Approximate values from a learned model for known or invented materials (not first-principles results):

Compound  Theory  Remark  Predicted Tauc gap [eV]
amorphous Si70W30 oxide  ML-r²SCAN with HSE06's shift  a learned potential made the glass; this method failed a lab check  4.5
Se-Hf-S glass (32 at.% Hf and 4 at.% S, balance Se)  ML-r²SCAN with HSE06's shift  a learned potential made the glass; this method failed a lab check  2.2
titanium tantalum oxide glass (Ti₀.₇Ta₀.₃O₂.₁₅)  ML-r²SCAN with HSE06's shift  a learned potential made the glass; this method failed a lab check  4.1
amorphous Si66Al25B9 oxide  ML-r²SCAN with HSE06's shift  a learned potential made the glass; this method failed a lab check  6.9
amorphous Hf46Al33Nb12P9 oxide  ML-r²SCAN with HSE06's shift  a learned potential made the glass; this method failed a lab check  4.5
amorphous Ge34Sb18Se19S29  ML-r²SCAN with HSE06's shift  a learned potential made the glass; this method failed a lab check  0.8
amorphous Nb63La19Ti12Bi6 oxide  ML-r²SCAN with HSE06's shift  a learned potential made the glass; this method failed a lab check  4.2
As-Se-Ge glass (39 at.% Se and 17 at.% Ge, balance As)  ML-r²SCAN with HSE06's shift  a learned potential made the glass; this method failed a lab check  1.2
zirconium lanthanum tantalum oxide glass (Zr₀.₅₁La₀.₂₅Ta₀.₂₄O₁.₉₉₅)  ML-r²SCAN with HSE06's shift  a learned potential made the glass; this method failed a lab check  5.0
Si-Te-Mg-O glass (cation ratio Si:Te:Mg = 82:11:7)  ML-r²SCAN with HSE06's shift  a learned potential made the glass; this method failed a lab check  4.8
Si₃₂B₇.₅O₃₀.₈N₂₉.₆ glass  ML-r²SCAN with HSE06's shift  a learned potential made the glass; this method failed a lab check  5.1
Si₂₇.₁Y₁₀.₄Al₂.₄O₃₃.₇N₂₆.₅ glass  ML-r²SCAN with HSE06's shift  a learned potential made the glass; this method failed a lab check  4.7